However they are worded, all statements below give machine-learned estimates of the named method's results, not calculations or measurements. Some random noise has been added.

Going by ML-predicted r2SCAN, the interface segregation energy (lowest-energy interface site minus semiconductor bulk site) for interstitial Cl at the interface between GdSi and SiGe(110) (remark: an idealized interface) should be -5.7 eV.
The value we adopt for the ML-predicted r2SCAN energy of segregation (dopant at the optimal interface site minus dopant in the semiconductor) of substitutional P where Er2Pt meets Si(001) (remark: an idealized interface) is about -1.15 eV.
For a Cl–S defect pair (Cl_As–Sᵢ) in cubic boron monoarsenide, the binding energy (positive if they attract) (between neutral defects) at the ML-predicted HSE06 level of theory is 3.0 eV.
Result for diamond cubic Si containing a single Mo interstitial attached to a monovacancy with four Be substituted in its first shell, ML-predicted HSE06 level, capture energy (drop in energy on adding one neutral interstitial to the neutral cluster): about 2.6 eV.
For the interfacial dopant segregation energy of the Sc interstitial at the interface of Si(001) with an overlayer of a-Al2Hf2O7 (remark: an idealized interface; a learned potential made the glass), ML-predicted r2SCAN yields -3.8 eV.
For the Bi_Mg-Sc_i associate in rock salt MgO, the binding energy (positive if they attract) (between neutral defects) at the ML-predicted HSE06 level of theory is 3.8 eV.
The short answer is that the ML-predicted HSE06 capture energy (drop in energy on adding one neutral interstitial to the neutral cluster) for the O interstitial added to a complex of one vacancy and four C on adjoining lattice sites in Si is about 0.1 eV.
This section concerns In(101) bonded to ZrC(001) with H at a coverage of 0.92 ML in between (remark: not checked against measurements), whose relaxed work of separation (cost per unit area of detaching the film, with the impurity on the more favourable face) in ML-predicted r2SCAN is about 0.3 J/m2.
Modelling a lithium interstitial defect next to a lithium interstitial defect in alpha-gallium nitride with ML-predicted HSE06, one finds that the complex binding energy (neutral pair from neutral constituents, > 0 is attractive) is 1.35 eV.
What does ML-predicted r2SCAN give for the segregation energy (energy change on moving the dopant from inside the semiconductor to its most stable interface site) of N on a host lattice site at the buried interface of ErSi-covered Si(110) (remark: an idealized interface)? -2.51 eV.
According to ML-predicted HSE06, the binding energy (neutral defects, energy released on pairing) for the (V_Zr–Zn_Zr) defect complex in baddeleyite (ZrO2) equals 0.24 eV.
Within the ML-predicted r2SCAN approximation, the best-site segregation energy for substitutional Sb on the Si site at the interface of Ti2Ga3 on Si(111) (remark: an idealized interface) takes the value -1.1 eV.
According to ML-predicted HSE06, the binding energy (positive if they attract) (between neutral defects) for the Zr(i)–Sb(N) center in BN (F-43m) equals about 0.4 eV.
In the case of a Ru–Se defect pair (Ru_Si–Se_Si) in diamond cubic elemental silicon, the binding energy of the complex (neutral defects, isolated defects minus complex) from ML-predicted HSE06 is 1.9 eV.
In the case of SnO2(110) coated with Ru(0001), with a sheet density of 9.3e14 Cl atoms per cm² at the boundary (remark: not checked against measurements), the work of separation from ML-predicted r2SCAN is 0.2 J/m2.
If you need the relaxed adhesion energy (work per area to split the interface, minimized over which surface keeps the impurity) for the Al(111)/MgB-terminated MgB2(10-14) boundary decorated with 3.9 atoms/nm² of Si (remark: this method has passed no lab check, and failed one on pairs that react), ML-predicted r2SCAN+rVV10 gives 1.6 J/m2.
